Estimates from a network trained on simulations for known or invented materials (not simulated directly)

According to ML-r2SCAN, from the Fermi surface, CsRb₃Co₈Sn₂B₆ (#139) has a mean plasma frequency of 2.0 eV. At the ML-DFT (r2SCAN) level, HoFe2V3 (Cmcm) shows a plasma frequency of 2.1 eV. According to ML-DFT (r2SCAN), Ba₂Ag₄In₃Sb (#115) has a plasma frequency of 3.8 eV. At the ML-DFT (r2SCAN) level, Pd₆Au₂Al (#12) shows a plasma frequency of 4.5 eV. At the ML-DFT (r2SCAN) level, Zr₃Mn₂Au (#123) shows a plasma frequency of 4.2 eV. According to ML-DFT (r2SCAN), SrAuGe₃ (#107) has a plasma frequency of 5.3 eV. At the ML-r2SCAN+rVV10, from the Fermi surface level, Sr₃La₃Ag₂N₂ (#36) shows a mean plasma frequency of 2.0 eV. At the ML-DFT (r2SCAN) level, Y3Ag5Zn6 (Immm) shows a plasma frequency of 4.2 eV. According to ML-DFT (r2SCAN), Cu₂Y₄Zn (#15) has a plasma frequency of 1.9 eV. According to ML-DFT (r2SCAN), LaFe₂Si (#63) has a plasma frequency of 2.4 eV. At the ML-DFT (r2SCAN) level, La₂Rh₄Bi₃Sb (#115) shows a plasma frequency of 3.3 eV. According to ML-DFT (r2SCAN), Ca₇Co₇Ni₆Ge₁₄Ir₈ (#47) has a plasma frequency of 2.3 eV. According to ML-DFT (r2SCAN), Pd2AgAl3 (Fddd) has a plasma frequency of 6.3 eV. At the ML-DFT (r2SCAN) level, Cr₂NiRh₂ (#12) shows a plasma frequency of 2.8 eV. At the ML-DFT (r2SCAN) level, SrLa₂Al₃Si₃ (#194) shows a plasma frequency of 3.2 eV. At the ML-DFT (r2SCAN) level, La₂NiAg (#38) shows a plasma frequency of 3.9 eV.